Approximate values: calculated results with some random noise added.

According to approximate HSE06, the metastable (+1/0) defect level below the bottom of the conduction band for the H-N pair (H$_{i}$–N$_{O}$) in IGZO (P2/m, an ordered alloy) equals about 2.5 eV.
The approximate HSE06 value of the metastable (+1/0) defect level below the bottom of the conduction band for the vacancy-C pair (V$_{Al}$–C$_{N}$) in aluminum nitride (remark: C_N–v_Al(0) can rearrange into a lower defect; C_N–v_Al can rearrange into a lower defect) is 3.22 eV.
For reference, the approximate HSE06 metastable (+1/0) defect level below the bottom of the conduction band for the vacancy-Y pair (V$_{O}$–Y$_{Hf}$) in hafnon (hafnium silicate) is about 3.07 eV.
Turning to a P monovacancy in indium phosphide, the approximate HSE06 metastable (+2/+1) defect level below the bottom of the conduction band amounts to 1.57 eV.
